Estimated by a model fitted to DFT

crystal & functional & remark & W$_{sep}$ [J/m2] \\
\hline
Ti$_3$AlN(100) (Pm$\bar{3}$m)/Mo(100) (Im$\bar{3}$m) junction & estimated r2SCAN+rVV10 & - & 4 \\
Co(111) (Fm$\bar{3}$m)/BAs(111)B (F$\bar{4}$3m) junction & estimated r2SCAN+rVV10 & this method failed a lab check: work of separation & 2.7 \\
LaZn(111) (Pm$\bar{3}$m)/Cu$_3$Sn(100) (Pmmn) junction & estimated r2SCAN+rVV10 & - & 2.1 \\
CuZn(110) on TiO2-ended SrTiO3(001) (cubic perovskite structure) & estimated r2SCAN+rVV10 & this method failed a lab check: a work of adhesion's change between two substrates & 0.9 \\
TaO$_2$(100) (P4$_2$/mnm)/TbZn(110) (Pm$\bar{3}$m) junction & estimated r2SCAN+rVV10 & - & 2.1 \\
Pb$_3$O$_4$(100) (Pbam)/C(110) (Fd$\bar{3}$m) junction & estimated r2SCAN+rVV10 & - & 2.2 \\
TlF(001) (Pbcm)/MgCN$_2$(01$\bar{1}$2) (R$\bar{3}$m) junction & estimated r2SCAN+rVV10 & - & 0.4 \\
K-terminated cubic perovskite-structured KMgF$_3$(001) with a Ta(110) overlayer & estimated r2SCAN+rVV10 & this method failed a lab check: a work of adhesion's change between two substrates & 0.4 \\
Tl(0001) on LaAlO3(10−14) (rhombohedral perovskite structure) & estimated r2SCAN+rVV10 & this method failed a lab check: a work of adhesion's change between two substrates & 0.5 \\
MgAg(110) (Pm$\bar{3}$m)/SrHCl(001) (P4/nmm) junction & estimated r2SCAN+rVV10 & this method failed a lab check: work of separation & 0.3 \\
MnPd(001) (P4/mmm)/ZrO$_2$(100) (P4$_2$/nmc) junction & estimated r2SCAN+rVV10 & this method failed a lab check: work of separation & 1.6 \\
Cu(111) (Fm$\bar{3}$m)/Pd$_3$S(001) (Cmcm) junction & estimated r2SCAN+rVV10 & - & 2.5 \\
AlB$_2$(0001) (P6/mmm)/ZrSi$_2$(010) (Cmcm) junction & estimated r2SCAN+rVV10 & - & 3.8 \\
TbMg(110) (Pm$\bar{3}$m)/Y$_3$Ge$_5$(001) (Fdd2) junction & estimated r2SCAN+rVV10 & - & 2 \\
orthorhombic perovskite-structured CaTiO$_3$(100) with a Pb(001) overlayer & estimated r2SCAN+rVV10 & this method failed a lab check: a work of adhesion's change between two substrates & 0.4 \\
InNbO$_4$(010) (P2/c)/Cs$_2$P$_3$(001) (Fmmm) junction & estimated r2SCAN+rVV10 & - & 0.3 \\